Surrogate-model predictions

Within ML-estimated HSE06, the Na-on-B substitution as a nearest neighbour of the Br-on-As substitution in cubic BAs (remark: shallow levels aren't counted) is found to have a transition level for 0/-1 relative to the VBM of 1.56 eV.

Within ML-predicted HSE06, F on Se's site next to Sb on W's site in bulk 2H-WSe2 (remark: shallow levels aren't counted) is found to have a transition level above valence band (0/-1) of 1.32 eV.

W at a site normally held by Al next to a single N atom replacing O in θ-Al2O3 was studied in surrogate HSE06 (remark: shallow levels aren't counted), where its location of ε(-1/-2) above the valence band edge equals 6.55 eV.

Within estimated HSE06, a complex of B replacing a Si atom and Nb on the C site in 4H-SiC (remark: shallow levels aren't counted) is found to have an energy of the +1/0 transition above the valence band top of 0.81 eV.

The V_Zn-Li_i complex in zincite (ZnO) was studied in ML-HSE06 (remark: shallow levels aren't counted), where its transition level above valence band (0/-1) equals 0.41 eV.

Within surrogate HSE06, the Mg_Sn-Zn_Sn pair in rutile SnO2 (P42/mnm) (remark: shallow levels aren't counted) is found to have a position of the -1/-2 level above the VBM of 1.53 eV.

Within ML-HSE06, the C_N-N_i pair in wurtzite GaN (remark: shallow levels aren't counted) is found to have a ε(+4/+3) above the valence band maximum of 0.33 eV.

Within ML-estimated HSE06, the C-on-Ge substitution immediately neighbouring Cl substituting for Ge in germanium (remark: shallow levels aren't counted) is found to have a (+1/0) level measured from the valence band maximum of 0.57 eV.

Within ML-predicted HSE06, a single Si atom replacing La and the Na_Al substitutional defect side by side in rhombohedral LaAlO3 (remark: shallow levels aren't counted) is found to have a (+3/+2) level measured from the valence band maximum of 0.15 eV.

N at an O site beside N at an O site in bixbyite Y2O3 was studied in estimated HSE06 (remark: shallow levels aren't counted), where its +1/0 level, VBM-referenced equals 3 eV.

Within ML-HSE06, a C atom occupying a Si site next to a P_Si substitution in silicon (remark: shallow levels aren't counted) is found to have a 0/-1 thermodynamic level (from VBM) of 0.89 eV.

Within estimated HSE06 hybrid DFT, vanadium at an interstitial site next to Sc on the Hf site in baddeleyite-type hafnium(IV) oxide (remark: shallow levels aren't counted) is found to have a transition level ε(−1/−2) measured from the VBM of 5.16 eV.

A nearest-neighbor pair of interstitial beryllium and indium replacing a gallium atom in zinc-blende GaAs (F-43m) was studied in ML-predicted HSE06 (remark: shallow levels aren't counted), where its thermodynamic charge transition level (+2/0) from the valence band equals 1.02 eV.

The nearest-neighbour configuration of a single Ga atom replacing Al and the H interstitial in wurtzite AlN was studied in estimated HSE06 (remark: shallow levels aren't counted), where its transition level above valence band (+1/-1) equals 3.28 eV.

A single Br atom replacing O directly beside Sc occupying one Be site in wurtzite BeO was studied in ML-predicted HSE06 (remark: shallow levels aren't counted), where its E(0/-1) − E_VBM equals 8.37 eV.

The Y_Mo-Cl_i complex in 2H-MoS2 (P63/mmc) was studied in ML-predicted HSE06 (remark: shallow levels aren't counted), where its transition level for 0/-1 relative to the VBM equals 0.28 eV.